Estimated by a model fitted to DFT

Compound	Method	Remark	Work of interfacial separation [J m⁻²]
D8m W5Si3 (101)/monoclinic Nb2O5 (100)	estimated r2SCAN+rVV10	this method failed a lab check: work of separation	2.1
hexagonal WSe2 (0001)/cubic CaO (100)	estimated r2SCAN+rVV10	-	0.4
MAX-phase Ti2GaN (0001)/cubic Cs2TeBr6 (111)	estimated r2SCAN+rVV10	this method failed a lab check: work of separation	1.8
hexagonal AuSn (10-11)/tetragonal Sr2Nb5O9 (001)	estimated r2SCAN+rVV10	-	1.3
Pm-3m HoHg(110) on P-31m PbSb2O6(11-20)	estimated r2SCAN+rVV10	this method failed a lab check: work of separation	3.6
Fd-3m HfW2(100) on Cmc21 SrBi2Ta2O9(100)	estimated r2SCAN+rVV10	this method failed a lab check: work of separation	4.7
NaCl-type LiI (100)/cubic BaZrO3 (100)	estimated r2SCAN+rVV10	-	0.8
orthorhombic perovskite CaMnO3 (010)/cubic BeSe (100)	estimated r2SCAN+rVV10	-	2.1
Pm-3m Ti3AlC(100) on C2 Ni5Ge3(100)	estimated r2SCAN+rVV10	-	3.8
cubic ScPd3 (110)/tetragonal CuInSe2 (110)	estimated r2SCAN+rVV10	this method failed a lab check: work of separation	2.3
cubic ZrRu (100)/tetragonal TaRu (110)	estimated r2SCAN+rVV10	-	5.3
orthorhombic FeAl6 (100)/fluorite-type PtIn2 (110)	estimated r2SCAN+rVV10	-	2.1